README: all listed values are machine-learned estimates of what the stated method would give and should not be cited as calculations or measurements. Some random noise has been added.

In the case of Sn(100)/ZnO(10-10) with 1.2e15 atoms/cm² of O between film and substrate (remark: this method failed a lab check: a work of adhesion's change between two substrates), the relaxed work of separation (cost per unit area of detaching the film, with the impurity on the more favourable face) from ML-estimated r²SCAN+rVV10 is 0.7 J/m².
With ML-estimated r²SCAN+rVV10, the relaxed film-substrate work of separation for Au(001) bonded to LiTaO<sub>3</sub>(10-10) with 4.3e14 atoms/cm² of F in between (remark: this method failed a lab check: a work of adhesion's change between two substrates) is about 1.4 J/m².
The relaxed separation work obtained with ML-estimated r²SCAN+rVV10 for CuZn(110)/Ni<sub>2</sub>B(101) with S at 8.4 atoms per nm² between film and substrate (remark: this method has passed no lab check, and failed one on pairs that react) is about 1.28 J/m².
System: Li<sub>2</sub>CO<sub>3</sub>(001) covered first with 9.7 atoms of F per square nanometre and then with Rh(111) (remark: this method failed a lab check: a work of adhesion's change between two substrates); functional: ML-estimated r²SCAN+rVV10; relaxed adhesion energy (work per area to split the interface, minimized over which surface keeps the impurity): 0.63 J/m².
For the relaxed film-substrate work of separation of RuAl(110) on W<sub>2</sub>C(101) with a sheet density of 1.3e15 B atoms per cm² where the two meet (remark: this method has passed no lab check, and failed one on pairs that react), ML-estimated r²SCAN+rVV10 yields 3.8 J/m².
The ML-estimated r2SCAN number for the relaxed adhesion energy (work per area to split the interface, minimized over which surface keeps the impurity) of an interface holding B at 6.4 atoms per nm² between Au(111) and Ni<sub>2</sub>Si(210) (remark: not checked against measurements) is about 2.1 J/m².
In this work, the impurity-modified work of separation for the Au(001)/NiSi(011) stack with N impurities at 8.1e14 cm⁻² between the layers (remark: not checked against measurements) at the ML-estimated r2SCAN level is 1.0 J/m².
The ML-estimated r2SCAN impurity-modified work of separation for the Sn(100)/Li<sub>2</sub>O(111) interface after the addition of 6.8e14 C atoms per square centimetre (remark: not checked against measurements) is 0.2 J/m².
The table lists the ML-estimated r2SCAN interfacial work of separation (both surfaces relaxed, impurity retained by the one that binds it more strongly) for Ir(001) on RuO<sub>2</sub>(110) with O at 8.9 atoms per nm² between them (remark: not checked against measurements) as 0.6 J/m².
The ML-estimated r2SCAN data give the work of separation after relaxation for Pb(111) bonded to NaCl(110) with P at 10.0 atoms per nm² in between (remark: not checked against measurements) as 0.3 J/m².
Here the relaxed separation energy per unit area for Ni(001) deposited over B at a dose of 1.4e15 cm^-2 on polar orthorhombic hafnia-type ZrO<sub>2</sub>(100) (remark: this method failed a lab check: a work of adhesion's change between two substrates) is given by ML-estimated r²SCAN+rVV10 as 1.4 J/m².
The entry for Cr(110) on Na<sub>2</sub>O(111) with O at 0.56 monolayer coverage between them (remark: not checked against measurements) records the ML-estimated r2SCAN relaxed film-substrate work of separation as 0.4 J/m².
The ML-estimated r2SCAN prediction for the work of adhesion (energy per area to part the interface into relaxed surfaces, leaving the impurity where the energy is lower) of the interface between Rh(111) and PtCoO<sub>2</sub>(11-20) containing an amount of Cl equivalent to 0.44 ML (remark: not checked against measurements) is 0.6 J/m².
[ML-estimated r²SCAN+rVV10] The relaxed adhesion energy (work per area to split the interface, minimized over which surface keeps the impurity) for an overlayer of W(110) on Ti-ended Ti<sub>5</sub>Si<sub>3</sub>(0001) with an amount of B equivalent to 2/3 ML at the buried interface (remark: this method has passed no lab check, and failed one on pairs that react) is 5.38 J/m².
Method: ML-estimated r²SCAN+rVV10; property: relaxed work of separation; structure: CuZn(110) on Mg-ended KMgF<sub>3</sub>(001) with 13.8 atoms of F per square nanometre between them (remark: this method failed a lab check: a work of adhesion's change between two substrates); value: 0.5 J/m².
ML-estimated r²SCAN+rVV10 | a layer of Pd(111) on a substrate of BaO(001) with C at a dose of 1.2e15 cm^-2 sandwiched between them (remark: this method failed a lab check: a work of adhesion's change between two substrates) | relaxed work of separation (cost per unit area of detaching the film, with the impurity on the more favourable face) | 1.8 J/m²
